About these data: all values are estimated by a machine-learned model of the named method and are neither calculated nor measured. Some random noise has been added.

The surrogate HSE06 result for the pair binding energy of the W interstitial directly beside the Cr_i defect in Si (remark: all defects neutral) is 1.2 eV.
Surrogate HSE06 | Si containing the Li_i defect attached to a dopant-vacancy complex of composition Te3V | trap binding energy (last interstitial only, all species neutral, positive if trapped) | 0.8 eV
Property: binding energy (drop in energy from two distant neutral defects to one neutral pair); system: Sr at a site normally held by Si and substitutional Ru on the Ge site on neighbouring sites in SiGe, ordered as zinc blende (the real alloy is random); surrogate HSE06 value: 2.0 eV.
Method: surrogate HSE06; property: trapping energy (energy released when the neutral cluster binds one more neutral interstitial); structure: Pd at an interstitial site bound to the SnV complex in silicon; value: 3.2 eV.
The surrogate HSE06 number for the stepwise interstitial binding energy of an interstitial Ni atom attached to a monovacancy with three C substituted in its first shell in silicon (remark: all defects neutral) is 2.20 eV.
When the defect formed when a vacancy on the Si sublattice captures an interstitial S atom in SiGe, ordered as zinc blende (the real alloy is random) (remark: all defects neutral) is treated with surrogate HSE06, the pair binding energy is 3.2 eV.
Entry for Sr at a site normally held by Ge adjacent to substitutional Sb on the Si site in SiGe (F-43m) (remark: all defects neutral): surrogate HSE06 pair binding energy = 2.1 eV.
We consider the 1NN complex of the Hf-on-Si substitution with Hf on a host lattice site in silicon (remark: all defects neutral), for which the surrogate HSE06 pairwise binding energy is 2.0 eV.
Surrogate HSE06 puts the pair binding energy (energy of the isolated neutral defects minus that of the neutral pair) for the B interstitial next to the Mo-on-Si substitution in Si at about 2.58 eV.
Property: defect-pair binding energy (all species neutral, positive for attraction); system: SiGe with substitutional H on the Ge site sitting right next to one Al atom in an interstitial position; surrogate HSE06 value: 4.75 eV.
The surrogate HSE06 result for the binding energy (neutral pair relative to its separate neutral parts, positive if bound) of interstitial Ta adjacent to Sc on the Si sublattice in SiGe, ordered as zinc blende (the real alloy is random) is about 1.4 eV.
System: the dopant-decorated vacancy SeGa2V in germanium; functional: surrogate HSE06; total binding energy (fully separated minus clustered, neutral charge states throughout): about 3.1 eV.
Entry for the defect in germanium made by adding interstitial N to a vacancy whose nearest neighbours include one Se (remark: all defects neutral): surrogate HSE06 interstitial trapping energy = about 3.3 eV.
For a single SP2V defect in germanium, we find the surrogate HSE06 total binding energy (energy released on assembling the neutral cluster from isolated neutral defects) to be about 5.0 eV.
We consider a pair of adjacent defects in silicon comprising the Al_Si substitutional defect and an extra B atom between lattice sites (remark: all defects neutral), for which the surrogate HSE06 defect-defect binding energy is 2.2 eV.
Density functional theory with surrogate HSE06 puts the attachment energy (one extra neutral interstitial joining a neutral cluster, positive if bound) for the defect in silicon made by adding interstitial Fe to a vacancy decorated with four P on adjacent substitutional sites at 2.9 eV.
The pair binding energy (energy of the isolated neutral defects minus that of the neutral pair) that surrogate HSE06 assigns to Nb at a site normally held by Ge as a nearest neighbour of an extra O atom between lattice sites in germanium is about 2.1 eV.
